Surrogate-model predictions for known or invented materials

Hf6IrCu (space group P4mm) was studied in ML-r²SCAN, where its formation energy from the elements equals -0.28 eV atom⁻¹.

Within ML-r²SCAN, CaZnIn2 (space group I4/mmm) is found to have a formation energy from the elements of -0.33 eV atom⁻¹.

CuZrAsTe (space group R3m) was studied in ML-r2SCAN+rVV10, where its formation energy from the elements equals -0.69 eV atom⁻¹.

Ta4Al9Ga5Co4Sb14 (space group P1) was studied in ML-r²SCAN, where its formation energy from the elements equals -0.16 eV atom⁻¹.

HfZr2Ge3O9 (space group P1) was studied in ML-r2SCAN+rVV10, where its formation energy from the elements equals -2.72 eV atom⁻¹.

RbNaMgBr4 (space group P21/m) was studied in ML-r2SCAN+rVV10, where its formation energy from the elements equals -1.79 eV atom⁻¹.

Within ML-rev-vdW-DF2, Sn24OS47 (space group P1) is found to have a formation energy from the elements of -0.40 eV atom⁻¹.

Within ML-r²SCAN, BaRhAl4Si2 (space group R-3m) is found to have a formation energy from the elements of -0.52 eV atom⁻¹.

Na7O2(VO4) (space group Cc) was studied in ML-PBEsol, where its formation energy from the elements equals -1.76 eV atom⁻¹.

In5SnIrSi2O8S (space group I4) was studied in ML-r²SCAN, where its formation energy from the elements equals -1.74 eV atom⁻¹.

Fe7NiAuAs8 (space group Pmmn) was studied in ML-r²SCAN, where its formation energy from the elements equals -0.07 eV atom⁻¹.

Within ML-r²SCAN, Sr2Ag3Sn (space group Cm) is found to have a formation energy from the elements of -0.39 eV atom⁻¹.

silver(I) dichromate (space group P-1) was studied in ML-r²SCAN, where its formation energy from the elements equals -1.37 eV atom⁻¹.

Within ML-r2SCANh, Rb4As2S5 (space group Cm) is found to have a formation energy from the elements of -0.99 eV atom⁻¹.

Within ML-r2SCAN+rVV10, Au2Sc2NpS6 (space group C2/m) is found to have a formation energy from the elements of -1.46 eV atom⁻¹.

Within ML-r²SCAN, BeNp2S5 (space group P21/c) is found to have a formation energy from the elements of -1.72 eV atom⁻¹.